## Y<sub>3</sub>Rh<sub>4</sub>Co<sub>4</sub> (P2/m, No. 10)
ML-DFT-r2SCAN results
interband ε<sub>2</sub> at 5 eV: 7.4

## Ca4ZnGa3Ge (I4/mmm)
ML-DFT-r2SCAN results
interband ε<sub>2</sub> at 5 eV: 5.4

## IrPd<sub>6</sub>Pt (P4/mmm, No. 123)
ML-DFT-r2SCAN results
interband ε<sub>2</sub> at 5 eV: 4.5

## Zr6AlSe2 (Pca21)
ML-DFT-r2SCAN results
interband ε<sub>2</sub> at 5 eV: 8.5

## La<sub>2</sub>Zn<sub>3</sub>Si<sub>5</sub> (Ibam, No. 72)
ML-DFT-r2SCAN results
interband ε<sub>2</sub> at 5 eV: 8.1

## Sr<sub>3</sub>Mg<sub>4</sub>Zn<sub>2</sub> (C2/m, No. 12)
ML-DFT-r2SCAN results
interband ε<sub>2</sub> at 5 eV: 2.1

## Sr<sub>3</sub>GaSi<sub>5</sub>Ir (Pmm2, No. 25)
ML-DFT-r2SCAN results
interband ε<sub>2</sub> at 5 eV: 7.8

## Y<sub>6</sub>MgZn<sub>7</sub>Pd<sub>2</sub>Pt<sub>3</sub> (Cmcm, No. 63)
ML-DFT-r2SCAN results
interband ε<sub>2</sub> at 5 eV: 6.1

## Pt<sub>4</sub>CuInBi<sub>3</sub> (P-6m2, No. 187)
ML-DFT-r2SCAN results
interband ε<sub>2</sub> at 5 eV: 7.6

## Mg<sub>5</sub>Ni<sub>2</sub>In (I4/mcm, No. 140)
ML-DFT-r2SCAN results
interband ε<sub>2</sub> at 5 eV: 2.6

## La3PtTe2 (I4/mmm)
ML-DFT-r2SCAN results
interband ε<sub>2</sub> at 5 eV: 10

## V<sub>4</sub>CrMn<sub>5</sub> (P4/mmm, No. 123)
ML-DFT-r2SCAN results
interband ε<sub>2</sub> at 5 eV: 10

## Ba<sub>4</sub>NdCr<sub>3</sub>AsO<sub>9</sub> (I4/mmm, No. 139)
ML-DFT-r2SCAN results
interband ε<sub>2</sub> at 5 eV: 3.3

## cubic Laves phase GdAl<sub>2</sub>
ML-DFT-r2SCAN results
interband ε<sub>2</sub> at 5 eV: 8.3

## YCu6O8Cl (Fm-3m)
ML-DFT-r2SCAN results
interband ε<sub>2</sub> at 5 eV: 2.3

## Si<sub>2</sub>IrCo (P4/mmm, No. 123)
ML-DFT-r2SCAN results
interband ε<sub>2</sub> at 5 eV: 10

## ThZr<sub>3</sub>C<sub>4</sub> (Pm-3m, No. 221)
ML-DFT-r2SCAN results
interband ε<sub>2</sub> at 5 eV: 9

## W<sub>2</sub>P<sub>3</sub> (C2/m, No. 12)
ML-DFT-r2SCAN results
interband ε<sub>2</sub> at 5 eV: 16

## ScAgSn (Cmcm)
ML-DFT-r2SCAN results
interband ε<sub>2</sub> at 5 eV: 8.4

## O<sub>2</sub>NiNbAl<sub>4</sub> (Amm2, No. 38)
ML-DFT-r2SCAN results
interband ε<sub>2</sub> at 5 eV: 8.3

## MnRh6Ir (P4/mmm)
ML-DFT-r2SCAN results
interband ε<sub>2</sub> at 5 eV: 5.1

## YSc<sub>2</sub>B<sub>6</sub> (P6/mmm, No. 191)
ML-DFT-r2SCAN results
interband ε<sub>2</sub> at 5 eV: 7.6

## Zn<sub>2</sub>In<sub>3</sub>Te<sub>7</sub> (P2/m, No. 10)
ML-DFT-r2SCAN results
interband ε<sub>2</sub> at 5 eV: 9

## Ni5Pt6Zn (Immm)
ML-DFT-r2SCAN results
interband ε<sub>2</sub> at 5 eV: 5.5

## MgPd<sub>2</sub>Au<sub>6</sub> (I4/mmm, No. 139)
ML-DFT-r2SCAN results
interband ε<sub>2</sub> at 5 eV: 4.9

## Ti<sub>3</sub>Mn<sub>2</sub>Al (P4/mmm, No. 123)
ML-DFT-r2SCAN results
interband ε<sub>2</sub> at 5 eV: 10

## Sc<sub>2</sub>Pt<sub>3</sub>Ge<sub>2</sub> (Pbam, No. 55)
ML-DFT-r2SCAN results
interband ε<sub>2</sub> at 5 eV: 10

## CeYSnN (P63mc)
ML-DFT-r2SCAN results
interband ε<sub>2</sub> at 5 eV: 7.6

## Sc6As3TeS2 (C2/m)
ML-DFT-r2SCAN results
interband ε<sub>2</sub> at 5 eV: 8.4

## ThZn<sub>3</sub> (Pm-3m, No. 221)
ML-DFT-r2SCAN results
interband ε<sub>2</sub> at 5 eV: 9

## YRuAl5 (P4/mmm)
ML-DFT-r2SCAN results
interband ε<sub>2</sub> at 5 eV: 10

## NaMn4N4 (I4/m)
ML-DFT-r2SCAN results
interband ε<sub>2</sub> at 5 eV: 5.7